According to ML-HSE06 + spin-orbit coupling, the InAs–InGaAs (In fraction 0.375) heterointerface on In₀.₇₅Ga₀.₂₅As(001) (remark: this method failed a lab check) has a valence band offset ΔE_v (positive if lower in In₀.₃₇₅Ga₀.₆₂₅As) of 0.0 eV.
According to ML-HSE06 + spin-orbit coupling, Al0.6875Ga0.3125As/Al0.5625Ga0.4375Sb on Al0.9375Ga0.0625P(110) (remark: this method failed a lab check) has a valence band offset ΔE_v (positive if lower in Al₀.₅₆₂₅Ga₀.₄₃₇₅Sb) of -1.3 eV.
According to ML-HSE06 + spin-orbit coupling, the SiGe (Ge fraction 0.71875)–Si₀.₇₁₈₇₅Ge₀.₁₈₇₅Sn₀.₀₉₃₇₅ heterointerface on Ge(110) (remark: this method failed a lab check) has a valence band offset ΔE_v (positive if lower in Si₀.₇₁₈₇₅Ge₀.₁₈₇₅Sn₀.₀₉₃₇₅) of 0.2 eV.
At the ML-HSE06 + spin-orbit coupling level, the In₀.₃₁₂₅Ga₀.₆₈₇₅As₀.₃₁₂₅Sb₀.₆₈₇₅–InAs heterointerface on In₀.₈₁₂₅Ga₀.₁₈₇₅As(001) (remark: this method failed a lab check) shows a valence band offset ΔE_v (positive if lower in InAs) of 0.5 eV.
At the ML-HSE06 + spin-orbit coupling level, the InAsP (P fraction 0.25)–InGaP (In fraction 0.9375) heterointerface on InP(001) (remark: this method failed a lab check) shows a valence band offset ΔE_v (positive if lower in In₀.₉₃₇₅Ga₀.₀₆₂₅P) of 0.4 eV.
According to ML-HSE06 + spin-orbit coupling, In0.75Ga0.25As0.75Sb0.25/In0.25Al0.75As0.25Sb0.75 on GaSb(110) (remark: this method failed a lab check) has a valence band offset ΔE_v (positive if lower in In₀.₂₅Al₀.₇₅As₀.₂₅Sb₀.₇₅) of 0.0 eV.
At the ML-HSE06 + spin-orbit coupling level, the InGaAs (In fraction 0.1875)–ZnSe heterointerface on InP(001) (remark: this method failed a lab check) shows a valence band offset ΔE_v (positive if lower in ZnSe) of 0.8 eV.
At the ML-HSE06 + spin-orbit coupling level, the AlGaSb (Al fraction 0.75)–AlGaSb (Al fraction 0.4375) heterointerface on In₀.₅Ga₀.₅Sb(001) (remark: this method failed a lab check) shows a valence band offset ΔE_v (positive if lower in Al₀.₄₃₇₅Ga₀.₅₆₂₅Sb) of -0.2 eV.